Output of a DFT surrogate for materials that may not exist (not calculations):

At the ML-DFT-r2SCAN level, a dilute Cu solute in Nb [P6_3/mmc] shows an enthalpy of dissolution of the solute from its elemental form of 0.4 eV.
According to ML-r2SCAN+rVV10, a dilute Ti solute in Sb [R-3m] has an enthalpy of dissolution of the solute from its elemental form of 0.7 eV.
At the ML-DFT-r2SCAN level, a dilute In solute in Ru [P63/mmc] shows an enthalpy of dissolution of the solute from its elemental form of 1.2 eV.
According to ML-DFT-r2SCAN, a dilute Fe solute in Mn [I-43m] has an enthalpy of dissolution of the solute from its elemental form of -0.2 eV.
At the ML-r2SCAN+rVV10 level, a dilute Sr solute in Bi [R-3m] shows an enthalpy of dissolution of the solute from its elemental form of -1.2 eV.
According to ML-DFT-r2SCAN, a dilute Al solute in Ta [P6_3/mmc] has an enthalpy of dissolution of the solute from its elemental form of -0.6 eV.
According to ML-DFT-r2SCAN, a dilute Rh solute in Ni has an enthalpy of dissolution of the solute from its elemental form of 0.2 eV.
At the ML-DFT-r2SCAN level, a dilute Mn solute in omega-phase Ti shows an enthalpy of dissolution of the solute from its elemental form of 0.2 eV.